Approximate values: calculated results with some random noise added.

For the association energy ((N_O-Si_Hf)•••• from N_O•••• + Si_Hf×, > 0 is attractive) of nitrogen on the oxygen site neighboring silicon on the hafnium site in baddeleyite-type hafnia (remark: N_O–Si_Hf(+4) has rearranged away from the named sites), approximate HSE yields about 2.5 eV.
According to approximate HSE, the association energy ((Bi_Ge-C_Ge)′ from Bi_Ge• + C_Ge× + 2 e⁻, > 0 is attractive) for substitutional bismuth neighboring substitutional carbon in diamond-cubic germanium (Fd3̄m, No. 227) equals 0.28 eV.
Turning to Al on Y's site next to a vacancy of O in cubic Y2O3 (Ia-3), the approximate PBE0 (1+/0) thermodynamic transition level above the valence band edge amounts to about 5.04 eV.
Within approximate HSE, the (0/2-) thermodynamic transition level below the conduction band edge for an interstitial hydrogen atom neighboring an interstitial hydrogen atom in h-boron nitride (P6₃/mmc, No. 194) comes to about 0.63 eV.
The approximate HSE metastable (2+/1+) thermodynamic transition level below the conduction band edge for calcium on the hafnium site neighboring sulfur on the oxygen site in m-hafnia is 3.3 eV.
The value we adopt for the approximate r²SCAN energy barrier for three-dimensional migration of interstitial vanadium diffusion in zinc-blende ZnTe (F4̄3m, No. 216, 2+ charge state, unpaired electrons: 3) (remark: The search reached its limit of time before it had tried every likely hop, so a lower path is likelier than usual) is about 1.41 eV.
Modelling Ge substituting for Al, Ga or In at the In₀.₅Al₀.₅P/In₀.₅Ga₀.₅P(001) interface (1.55×10¹⁴ atoms/cm²) with approximate r²SCAN, one finds that the relative energy when substituting for In in the 8th In₀.₅Ga₀.₅P atomic layer (main interface site = 0) is about 0.02 eV.
According to approximate r2SCAN+rVV10 with HSE06 band edges, the conduction band lineup (Mg₃NF₃ measured from AgCd₂GaS₄) for cubic Mg₃NF₃(100) on wurtz-stannite AgCd₂GaS₄(100) equals 2.69 eV.
Turning to Sc in place of Ga or In at the interface of In0.5Ga0.5As on InP(001) (1.43×10¹⁴ per cm²), the approximate HSE energy to move the dopant from the main interface site to the In site in the third atomic layer of InP amounts to 0.0 eV.
The approximate HSE result for the interfacial segregation energy (Ge bulk reference) of Mg substituting for Ge at the interface between GaAs and the Ge(110) substrate (1.46×10¹⁴ atoms/cm²) is about -0.3 eV.
